Neural-network predictions for materials that may not exist.

compound & space group & case & method & remark & result \\
\hline
amorphous Si0.44Hf0.33La0.23OxNy (N/(N+O) = 0.13) & - & - & ML-r2SCAN meta-GGA & a learned potential made the glass & ε(0) 13.7 \\
amorphous Al63Zr23Si14 oxide & - & - & ML-r2SCAN meta-GGA & a learned potential made the glass & ε(0) 10.7 \\
La3TiAs5 & P63/mcm & (10-11) surface & ML-r²SCAN+rVV10 & - & E_vac − E_F 3.81 eV \\
Y deposited on c-BN(001) & - & - & ML-r2SCAN meta-GGA & - & interface energy E_int 0.93 J/m^2 \\
ZnSnAs2(110) (I-42d) contacted by Be(0001) (P63/mmc) & - & - & ML-r²SCAN+rVV10 with HSE06 band edges & this method failed a lab check & n-type SBH -0.08 eV \\
LaRh2As & Pnma, orthorhombic & - & ML-r²SCAN+rVV10 & - & modulus of rigidity 42.4 GPa \\
amorphous As10S14Sb36Se30Si10 & - & - & an ML model of a learned potential & - & ρ 4.50 g/cm³ \\
K2RbZr3Mn3Se9 & P-4m2 & - & ML-GGA-PBEsol & - & modulus of rigidity 22.6 GPa \\
Na4AgF5 & Immm, orthorhombic & - & ML-r2SCAN meta-GGA & - & hole effective mass 2.79 m_e \\
interface between Y2O3 and InSb & - & - & ML-r²SCAN with hybrid band edges & a learned potential made the glass; this method failed a lab check & conduction-band offset (Y2O3 minus InSb) 2.93 eV \\
amorphous Ta66Al23Lu11 oxynitride with 46% N & - & - & ML-r²SCAN+rVV10 & a learned potential made the glass & ρ 8.18 g/cm³ \\
Sr4OI6 & P63mc, hexagonal & - & ML-r²SCAN+rVV10 & - & bulk modulus 27.5 GPa \\
face-centered cubic Pt & - & dilute In impurity & ML-r2SCAN meta-GGA & - & heat of solution ΔH_sol from the pure element -1.69 eV \\
LiPaVO6 & P-1 & - & ML-r2SCAN meta-GGA & - & formation enthalpy -2.82 eV/atom \\
SrCa4Se5 & C2/m, monoclinic & at T = 300 K & ML-r²SCAN+rVV10 & - & isotopically pure lattice thermal conductivity 8.8 W m⁻¹ K⁻¹ \\
Li3MgTaO5(10-1) surface & P-1, triclinic & - & ML-r2SCAN meta-GGA & - & IP 5.74 eV \\
amorphous Lu28Si26B24Y22 oxide & - & - & ML-r2SCAN meta-GGA & a learned potential made the glass & ε(0) 10.0 \\
RuZn3 deposited on Si(110) & - & - & ML-r2SCAN meta-GGA & - & interface energy E_int 0.55 J/m^2 \\
As & Fm-3m & dilute Si solute & ML-r2SCAN meta-GGA & - & heat of solution ΔH_sol from the pure element 0.12 eV \\
Sc2S3 & P-1, triclinic & hydrogen interstitial & ML-r²SCAN with HSE06 band edges & further charges may be stable & donor level (1+/0) above E_v 2.10 eV \\
Ca7YIn2Ag15Pd6 & C2, monoclinic & - & ML-r2SCAN meta-GGA & - & formation enthalpy -0.39 eV/atom \\
Mg9MnO10 & Cmmm & (010) surface & ML-r²SCAN+U & - & E_surf 1.01 J/m^2 \\
GdMgNi3B & P6/mmm, hexagonal & B/Mg site exchange, charge: 0 & ML-r2SCAN meta-GGA & - & swap energy ΔE_swap for two nearby atoms 2.40 eV \\
C32H34Cl4O6Co2 & P-1, triclinic & - & ML-r²SCAN+rVV10 & - & formation enthalpy -0.22 eV/atom \\
Fm-3m RbH(100) on I41/amd ZrSiO4(110) & - & - & ML-r²SCAN+rVV10 & this method failed a lab check & work of interfacial separation 0.43 J/m^2 \\
HfO2 with a Mo3Pt metal gate, interfacial oxygen 7 nm⁻² & - & - & ML-r2SCAN meta-GGA & a learned potential made the glass; this method failed a lab check & WF_eff 4.79 eV \\
Ba7Bi4O & C2/m, monoclinic & sulfur interstitial & an ML model of the study of a defect (r²SCAN+rVV10, against HSE06's band edges) & further charges may be stable & defect formation enthalpy at mid-gap E_F under the growth conditions most favourable to the defect 1.15 eV \\
ZrIr3 deposited on Ge(111) & - & - & ML-r2SCAN meta-GGA & - & interface energy E_int 0.60 J/m^2 \\
SnSe(100) (Pnma) deposited on NdCd(110) (Pm-3m), coincidence cell 4 & - & - & ML-r²SCAN+rVV10 & this method failed a lab check & work of interfacial separation 1.43 J/m^2 \\
KSr10Ru4N17 & P1 & - & ML-r2SCAN meta-GGA & - & hole effective mass 9.8 m_e \\
amorphous Zr87Si13 oxide & - & - & ML-r²SCAN+rVV10 & a learned potential made the glass & ρ 5.11 g/cm³ \\
Nb5VIr2 & Pmm2 & - & ML-r2SCAN meta-GGA & - & electron-phonon resistivity at 300 K 28.1 μΩ·cm \\